Machine-learning estimates, not calculations

Crystal  Symmetry  Case  Method  Migration barrier [eV]
polar orthorhombic hafnium oxide  Pca21  nitrogen hopping between interstitial positions, charge state -1  ML-predicted r²SCAN  0.86
GaP  F-43m  La migration by the interstitial mechanism, zinc-blende, charge +3  estimated r²SCAN  1.48
3C-silicon carbide  F-43m  carbon-vacancy-assisted migration of carbon-site oxygen, charge state 0  surrogate r²SCAN  4.16
tetragonal zirconia  P42/nmc  helium hopping between interstitial positions, charge state 0  ML-estimated r²SCAN  1.32